A machine-learned model estimated all of the following values to approximate the stated functional; they are not calculations or measurements. Some random noise has been added.

We report the ML-estimated DFT (r2SCAN) relaxed work of separation (cost per unit area of detaching the film, with the impurity on the more favourable face) for Ag(001)/Si-terminated V3Si(111) (A15 type) with P impurities at 7.9e14 cm⁻² between film and substrate (remark: not checked against measurements) as about 0.8 J/m².
The entry for NiAl(110) on WB(112) (α-MoB type) with S at 13.0 atoms per nm² trapped beneath the film (remark: this method has passed no lab check, and failed one on pairs that react) records the ML-estimated r²SCAN+rVV10 separation energy per unit area (after relaxation, impurity kept on the side that minimizes the energy) as 2.0 J/m².
Question: For the interface between Pd(111) and ZrO2(111) (baddeleyite structure) containing 7.1 atoms of N per square nanometre (remark: this method failed a lab check: a work of adhesion's change between two substrates), what is the work of separation after relaxation in ML-estimated r²SCAN+rVV10? Answer: about 0.5 J/m².
Note on a film of Sn(100) on Sc-terminated ScB2(0001) (aluminium diboride type) with an amount of H equivalent to 1.00 ML at the interface (remark: this method has passed no lab check, and failed one on pairs that react): work of separation (relaxed, with the impurity staying on whichever surface gives the lower energy) with ML-estimated r²SCAN+rVV10 is 1.0 J/m².
Applied to a layer of NiAl(110) on a substrate of ZrC(001) (rock salt type) with 9.0e14 atoms/cm² of Zr sandwiched between them (remark: this method has passed no lab check, and failed one on pairs that react), ML-estimated r²SCAN+rVV10 gives the work of separation after relaxation as 3.25 J/m².
With ML-estimated r²SCAN+rVV10, the relaxed film-substrate work of separation for an overlayer of Au(111) on NbSi2(11-21) (C40 type) with an amount of H equivalent to 2/3 ML at the buried interface (remark: this method has passed no lab check, and failed one on pairs that react) is 1.67 J/m².
